These calculated values have been blurred a little, so none is exact

approximate HSE06 predicts that a complex of carbon at the arsenic position and carbon at the arsenic position (C_As–C_As) in cubic GaAs has a binding energy E_b for neutral defects (energy released on pairing) of -0.32 eV.
approximate HSE06 gives a complex of a substitutional zinc dopant and the silicon self-interstitial (Zn_Si–Siᵢ) in diamond cubic Si (remark: Zn_Si–Si_i(+1) has rearranged away from the named sites) a binding energy E_b for Fermi level in the middle of the gap (energy released on pairing) of 3.62 eV.
approximate HSE06 predicts that Ba on Hf's site next to W on Hf's site in monoclinic HfO2 [P21/c] has a binding energy E_b for (Ba_Hf–W_Hf) (q = 0) formed from Ba_Hf (q = -2) + W_Hf (q = +2) (energy released on pairing) of 1.32 eV.
approximate HSE06 gives a complex of magnesium at the aluminum position and a vacant oxygen site (Mg_Al–Va_O) in corundum (Al₂O₃) a binding energy E_b for Fermi level in the middle of the gap (energy released on pairing) of 0.81 eV.
approximate HSE06 gives a complex of scandium at the zirconium position and silicon at the zirconium position (Sc_Zr–Si_Zr) in monoclinic ZrO₂ (remark: the host may rearrange around Sc_Zr–Si_Zr(+2); the host may rearrange around Sc_Zr(+1)) a binding energy E_b for (Sc_Zr–Si_Zr) (q = +2) formed from Sc_Zr (q = +1) + Si_Zr (q = +1) (energy released on pairing) of 0.15 eV.
approximate HSE06 gives O on N's site next to Si on B's site in h-BN [P63/mmc] a binding energy E_b for (O_N–Si_B) (q = +2) formed from O_N (q = +1) + Si_B (q = +1) (energy released on pairing) of -0.79 eV.
approximate HSE06 predicts that Mg on Ga's site next to a vacancy of Ga in wurtzite GaN [P63mc] (remark: the host may rearrange around Mg_Ga–v_Ga(0); Mg_Ga–v_Ga can rearrange into a lower defect) has a binding energy E_b for neutral defects (energy released on pairing) of 1.24 eV.
approximate HSE06 predicts that As on Si's site next to Ti on Si's site in 4H-SiC [P63mc] has a binding energy E_b for Fermi level at the valence band maximum (energy released on pairing) of -0.33 eV.
approximate HSE06 gives a complex of boron at the aluminum position and yttrium at the aluminum position (B_Al–Y_Al) in w-AlN a binding energy E_b for (B_Al–Y_Al) (q = 0) formed from B_Al (q = 0) + Y_Al (q = 0) (energy released on pairing) of 0.87 eV.
approximate HSE06 predicts that a complex of a substitutional aluminum dopant and a substitutional arsenic dopant (Al_C–As_C) in C [Fd-3m, No. 227] has a binding energy E_b for (Al_C–As_C) (q = +2) formed from Al_C (q = +1) + As_C (q = +1) (energy released on pairing) of 0.08 eV.